Q: What does ML-DD-RSH-CAM give for a tellurium substitutional on bismuth in Bi(HSeO3)(SeO3) (space group No. 9) (remark: further charges may be stable)?
A: The (0/+) donor level above the valence band is 3.59 eV.

Task: estimate the ML model of a learned potential result for Si17.1Y8.8Mg7.6La4.6O61.9 glass.
Answer: mass density ρ_m 3.79 g/cm³

Task: estimate the ML-HSE06 hybrid DFT result for a hydrogen substitutional on oxygen in GaVO4 (space group No. 63) (remark: further charges may be stable).
Answer: (0/+) donor level above the valence band 2.60 eV

Q: What does ML-r2SCAN with HSE06 band edges give for the Y5Sn3/CdSe(10-10) interface (remark: this method failed a lab check)?
A: The electron Schottky barrier is -0.38 eV.

Q: What does ML-r2SCAN+rVV10 give for C5H5N5 (space group No. 173)?
A: The heat of formation is 0.04 eV atom⁻¹.

Task: estimate the ML-HSE06 hybrid DFT result for Ba2NdBiO6 (space group No. 148).
Answer: high-frequency dielectric constant 4.18

Task: estimate the ML-r2SCAN+rVV10 with HSE06 band edges result for NiB(111) (Cmcm) on top of SnSe(100) (Pnma) (remark: this method failed a lab check).
Answer: electron Schottky barrier 0.44 eV

Q: What does ML-r2SCAN+rVV10 give for the LiZn(100) (Fd-3m)/InGaN2(100) (Pmc2_1) [wurtzite (11-20)] interface (remark: this method failed a lab check)?
A: The work of interfacial separation is 2.11 J/m².